Machine-learned estimates follow: all values approximate what the named method would give, and none is a calculation or measurement. Some random noise has been added.

Applied to a pair made of Se at a substitutional site and Zr at a substitutional site (Se(Si)–Zr(Si)) in Si, surrogate HSE06 hybrid DFT gives the E_b (energy released on pairing) for neutral pair from neutral constituents as 1.40 eV.
The solute segregation energy (energy with the dopant at its preferred interface site less that with it in the semiconductor) that surrogate r2SCAN meta-GGA assigns to the antimony-on-Si substitution at an interface site in the Ir/Si (100) stack (remark: an idealized interface) is -1.63 eV.
The table lists the surrogate r2SCAN meta-GGA interfacial dopant segregation energy for interstitial chromium at the Si (100) face beneath a layer of Sn (remark: an idealized interface) as about -0.5 eV.
Q: What is the surrogate HSE06 hybrid DFT total vacancy-dopant binding energy for a monovacancy with two Be and one B substituted in its first shell in Ge (remark: all defects neutral)? A: 1.5 eV.
We report the surrogate r2SCAN meta-GGA relaxed film-substrate work of separation for AgMg (110) bonded to Mg-ended MgB<sub>2</sub> (0001) with sulfur at a dose of 7.8e14 cm^-2 in between (remark: not checked against measurements) as 1.5 J/m².
Entry for the C-Pd pair (C_O–Pd_i) in alpha-quartz SiO2 (P3221): surrogate HSE06 hybrid DFT pairing energy (> 0 is attractive) for neutral defects = about 4.8 eV.
The table lists the surrogate HSE06 hybrid DFT association energy (neutral defects, energy cost of separating the pair) for the tantalum–sulfur complex (Ta_i–S_Si) in zinc blende Si0.5Ge0.5 (an ordered alloy) as 1.45 eV.
The binding energy of the complex for neutral defects (positive means attraction) for Ga_B–Cr_i in zinc-blende BN, according to surrogate HSE06 hybrid DFT, is about 1.20 eV.
As for a chromium interstitial neighboring a substitutional vanadium impurity in germanium, the E<sub>bind</sub> for neutral defects (positive means attraction) with surrogate HSE06 hybrid DFT comes out at 2.2 eV.
